Predictions of a model fitted to DFT for materials that may not exist (not simulated directly).

- TaPd8As2 in C2/m: ML-r2SCAN density 11 g/cm³
- Sc4ICl3O4 in P-3m1: ML-HSE06+D3 density 3.7 g/cm³
- Cu2 Mo1 in Immm: ML-r2SCAN density 10 g/cm³
- O6 Ru2 Zr1 in P-1: ML-HSE06 density 6.6 g/cm³
- H3 O7 V1 W1 in P21/c: ML-r2SCAN+rVV10 density 4.3 g/cm³
- Ca5 Sn2 in R-3m: ML-r2SCAN+rVV10 density 3.2 g/cm³
- Ag1 As2 K5 in R-3m: ML-r2SCAN+rVV10 density 2.8 g/cm³
- MgCr2O2(PO4)2 in P-1: ML-r2SCAN+U density 3.6 g/cm³